# Neural-network predictions for known or invented materials

Q: What does ML-HSE give for Si on Al's site in InAlTe3 (Cc) (remark: further charges may be stable)?
A: The transition level above valence band (0/-1) is 1.29 eV.

Task: estimate the ML-r²SCAN+rVV10 result for Ni(001) on HfSi(111) (FeB structure) (remark: this method failed a lab check).
Answer: work of separation 4.32 J/m²

Q: What does ML-r²SCAN give for Ti₂CrGa₃Cu₃Ir₃ (I4/mmm)?
A: The plasma frequency is 2.63 eV.

Task: estimate the ML-r²SCANh result for La₃FeO₆ (Cmc2₁).
Answer: static dielectric constant 17.0

Q: What does ML-HSE06 + spin-orbit coupling give for the interface of Ga₀.₉₃₇₅Al₀.₀₆₂₅As with Al₀.₂₅Ga₀.₇₅As₀.₉₃₇₅Sb₀.₀₆₂₅ (substrate: InP(001)) (remark: this method failed a lab check)?
A: The electron barrier from the first layer into the second is 0.15 eV.

Q: What does ML-r²SCAN give for SrMn3S4 (P3121)?
A: The static dielectric constant is 11.8.

Q: What does ML-r²SCAN give for Nb₈FeCo₃Rh₄ (C2/m)?
A: The formation energy is -0.22 eV/atom.

Task: estimate the ML-r²SCAN result for Hg₂CaUO₆ (P2₁/c).
Answer: mean lattice thermal conductivity with one isotope of each element at 300 K by the Boltzmann equation in r2SCAN 1.93 W/(m K)

Q: What does ML-r²SCAN+U and HSE06 give for KSnF₄ (Pbcn)?
A: The electronic permittivity is 2.21.

Q: What does ML-r²SCAN+rVV10 give for tetragonal Hf₂Ge(101) covered by γ′-Cu₃Al(001) (remark: this method failed a lab check)?
A: The work of separation is 3.05 J/m².

Q: What does ML-r²SCAN+rVV10 give for C16F11NOMo2 (P-1)?
A: The mean electron effective mass is 6.0 m_e.

Q: What does ML-r²SCAN+rVV10 with HSE06 band edges give for cubic BP(110) covered by tetragonal Ga₂Te₅(100)?
A: The valence offset (film less substrate) is -0.06 eV.

Task: estimate the ML-r²SCAN result for Ti₂Ir₂Ga (P4/mbm).
Answer: bulk modulus 201 GPa

Q: What does ML-r²SCAN give for the Sr₂PrO₃ (114) surface (Immm)?
A: The work function is 2.92 eV.

Task: estimate the ML-r²SCAN+rVV10 result for CsGaTe₂ (P4₁2₁2).
Answer: hole mass 0.97 m_e

Task: estimate the ML-r²SCAN result for the Hf₃Se (110) surface (Pm-3n).
Answer: surface energy 1.39 J/m2

Q: What does ML-BEEF-vdW, on RPBE's structures give for the NbIrSb (211) surface (F-43m)?
A: The adsorption energy of HCOO by BEEF-vdW is -2.45 eV.

Q: What does ML-r²SCAN+rVV10 with HSE06 band edges give for TiO₂(100) [P4₂/mnm] covered by rhombohedral NaErS₂(10-14) (remark: 4f levels left out)?
A: The valence offset (film less substrate) is 2.01 eV.

Q: What does ML-r²SCAN+rVV10 with HSE06 band edges give for tetragonal Ga₂AsP(001) [zincblende (100)] covered by rhombohedral Bi₂Te₂S(0001), lattice match 4?
A: The valence offset (film less substrate) is -0.92 eV.

Task: estimate the ML-DD-RSH-CAM with spin-orbit coupling result for Ag₂CdSiSSe₃ (Cm).
Answer: predicted band gap 1.89 eV

Q: What does ML-r²SCAN+rVV10 give for KAcS2 (P21/c) (at 300 K)?
A: The isotopically pure lattice thermal conductivity is 2.02 W/(m K).

Q: What does ML-r²SCAN give for Cr₄Bi₃Te (R-3m)?
A: The shear modulus is 26.2 GPa.

Q: What does ML-r²SCAN give for V₈ON₇ (Fm-3m)?
A: The phonon-limited resistivity at 300 K is 59 μΩ cm.

Q: What does ML-r²SCAN, quasi-harmonic to first order give for ordered Ca₃Al₁₁.₅Ga₅.₅ (C2/m)?
A: The mean linear thermal expansion at 300 K by r2SCAN is 16.4 10⁻⁶/K.

Q: What does ML-r²SCAN give for Sr₃Ir(CN)₃ (P6₃/m)?
A: The hole mass is 2.59 m_e.

Task: estimate the ML-r²SCAN result for crystalline AlBa on an a-Al₂O₃ substrate, with 2 O/nm² at the interface (remark: a learned potential made the glass; this method failed a lab check).
Answer: effective work function 3.11 eV

Q: What does ML-r²SCAN give for the As₃O₄Br (11-1) surface (P2/c)?
A: The ionization energy is 6.58 eV.

Q: What does ML-r²SCAN+rVV10 give for cubic SrTiO₃(100) covered by trigonal CdAs₂O₆(10-11), lattice match 3 (remark: this method failed a lab check)?
A: The work of separation is 1.25 J/m².

Task: estimate the ML-r²SCAN with HSE06 band edges result for a Li-for-Zn substitution (Li_Zn) in Sr₃Al₆Zn₆SeS₁₇ (Cm) (at the chemical potential limit most favorable to the defect) (remark: further charges may be stable).
Answer: formation energy with Fermi level in mid gap -0.07 eV

Q: What does ML-r²SCAN give for HfMg₈ (I4/mmm)?
A: The shear modulus is 22.5 GPa.

Task: estimate the ML-r²SCAN result for Ir3Ta on amorphous Al2O3 with 7 O/nm² between them (remark: a learned potential made the glass; this method failed a lab check).
Answer: effective work function 5.79 eV

Q: What does ML-r²SCAN give for the ZrV₂S (100) surface (Cmcm)?
A: The work function is 3.65 eV.